Recall that the ML-estimated formation enthalpy of PuKRb2Cl6 is -2.3 eV/atom.